Estimated by a model fitted to DFT

Q: What does ML-HSE06 give for Ge on Mo's site next to K on Mo's site in 2H-MoS2 [P63/mmc] (remark: shallow levels aren't counted)?
A: The energy of the -2/-3 transition above the valence band top is 1.21 eV.

Task: estimate the surrogate HSE06 result for one Na atom in place of a host Ga atom next to a single Zr atom replacing Ga in zinc-blende GaAs [F-43m].
Answer: binding energy when E_F lies at mid-gap 0.61 eV

Q: What does ML-predicted HSE06 give for B on Si's site next to Sn on C's site in 4H-SiC?
A: The binding energy at E_F = the conduction band's bottom is 1.32 eV.

Task: estimate the ML-predicted HSE06 result for the Ga-on-O substitution in the first coordination shell of a single O vacancy in hexagonal La2O3 [P-3m1].
Answer: E_B (neutral) 2.15 eV

Q: What does surrogate HSE06 give for Na substituting for Al with As substituting for Al as its nearest neighbour in corundum (Al2O3) (remark: shallow levels aren't counted)?
A: The transition level below conduction band (+1/0) is 7.33 eV.

Task: estimate the ML-estimated HSE06 result for a complex of substitutional tantalum on the zirconium sublattice and titanium substituting for hafnium in Hf0.5Zr0.5O2 in hafnia's polar orthorhombic form, with Hf and Zr in alternate (001) planes.
Answer: binding energy, neutral complex from neutral partners 1.31 eV

Q: What does ML-estimated HSE06 give for an interstitial Mn atom paired with the Be_i defect at nearest-neighbour distance in argutite (GeO2) (remark: shallow levels aren't counted)?
A: The +2/+1 ionization level above the VBM is 3.4 eV.

Task: estimate the ML-HSE06 result for the Be_Hf-O_i pair in monoclinic HfO2 [P21/c] (remark: shallow levels aren't counted).
Answer: -2/-4 level relative to the VBM 3.07 eV

Task: estimate the ML-HSE06 result for Mn migration by the interstitial mechanism in Y2O3 [Ia-3] (bixbyite, charge +4).
Answer: migration barrier 1.71 eV

Q: What does ML-estimated HSE06 give for Ge on the Si sublattice directly beside substitutional Ba on the Si site in α-quartz SiO2 [P3221]?
A: The binding energy with the Fermi level at the valence band's top is 0.38 eV.

Q: What does ML-estimated HSE06 give for an extra Mn atom between lattice sites as a nearest neighbour of Y on the Sn sublattice in litharge-type SnO (remark: shallow levels aren't counted)?
A: The +2/+1 level, VBM-referenced is 0.6 eV.

Q: What does ML-predicted HSE06 give for a nearest-neighbor pair of Ti replacing a Sc atom and P at an O site in cubic Sc2O3 [Ia-3]?
A: The binding energy (attraction positive) for P_O(-1) + Ti_Sc(-1) → P_O–Ti_Sc(-2) is 0.32 eV.

Task: estimate the surrogate HSE06 result for the Mn_Mg substitutional defect in the first coordination shell of the La-on-Mg substitution in MgO [Fm-3m].
Answer: fixed-charge binding energy for La_Mg(+1) + Mn_Mg(+2) → La_Mg–Mn_Mg(+3) -0.68 eV

Task: estimate the estimated HSE06 result for one Mg atom in place of a host Ti atom paired with B substituting for Ti at nearest-neighbour distance in anatase TiO2 (remark: shallow levels aren't counted).
Answer: ε(0/-1) measured down from the conduction band edge 2.56 eV

Q: What does estimated HSE06 give for the N_O-P_O complex in monoclinic Ga2O3 (remark: shallow levels aren't counted)?
A: The transition level above valence band (+6/+4) is 0.59 eV.

Q: What does ML-predicted HSE06 give for the 1NN complex of an empty N lattice site with one Li atom in an interstitial position in wurtzite AlN (remark: shallow levels aren't counted)?
A: The transition level above valence band (0/-1) is 4.67 eV.